At the ML-r²SCAN level, Al<sub>2</sub>InRh<sub>5</sub> (I4/mcm) shows an RMS Fermi velocity of 3.20 ×10⁵ m/s.